Estimates, from a fitted model

Columns: ML-estimated α_L [10⁻⁶/K]; ML-estimated enthalpy of formation [eV/atom]
Hf0.98Pt0.02SiO4 3.2 -3.52
iron nitride Fe11N8 12.8 -0.18
MnTeO4 8.0 -1.54
Ge6Te10Pb 15.4 -0.17
potassium rhenium sulfide KReS4 29.8 -0.67
Ar0.25Na0.75 54.9 -0.05
Sn2AlTi 13.6 -0.32
DyB2Rh2N 7.3 -0.84